| crystal | symmetry | case | theory | remark | result |
|---|---|---|---|---|---|
| Ca1 Fe1 O4 Sc1 | Imma | calculated at 300 K | ML-r2SCAN+U | - | monoisotopic lattice thermal conductivity 9.5 W m⁻¹ K⁻¹ |
| AlGaSeTe | P-3m1 | (0001) surface | an ML model of the study of adsorption in HSE06+D4 (starting from r2SCAN's structures) | - | CO adsorption energy (HSE06+D4) -0.08 eV |
| La1 Nd1 Sb1 Te3 Zn1 | I4̄ | - | ML-r2SCAN+rVV10 | 4f levels left out | estimated bandgap 0.00 eV |
| Co7 Ge4 | P6₃/mmc | - | ML-DFT-r2SCAN | - | formation energy per atom 0.03 eV/atom |
| Ba3 Li4 Na2 O24 Se6 | I4̄ | - | ML-DFT-HSE06 | - | estimated bandgap 5.87 eV |
| rhombohedral MoS₂(0001) covered by orthorhombic PtGe(101) | - | - | ML-r2SCAN+rVV10 with HSE06 band edges | this method failed a lab check | barrier height ΦBn 0.56 eV |
| amorphous 75TiO₂–20.8TeO₂–4.2Sc₂O₃ (mol%) | - | - | ML-DFT-r2SCAN | a learned potential made the glass | ε(0) 26.9 |
| Th4O11H6 | C2 | - | ML-DFT-r2SCAN | - | bulk elastic modulus 104 GPa |
| Cd1 Cu2 S4 Si1 | P2₁/m | (010) surface | ML-r2SCAN+rVV10 | - | E_surf 0.40 J m-2 |
| zirconium (Zr) | P6₃/mmc | dilute-limit Ti incorporation | ML-DFT-r2SCAN | - | solution enthalpy referenced to the pure solute element 0.26 eV |
| barium gadolinium tantalum oxide (Ba₂GdTaO₆) | I4/m | gadolinium vacancy | ML-DD-RSH-CAM | further charges may be stable | donor level (+1/0) above Ev 2.00 eV |
| La2Ni3 on InAs(110) | - | - | ML-DFT-r2SCAN | - | interface energy -1.79 J m-2 |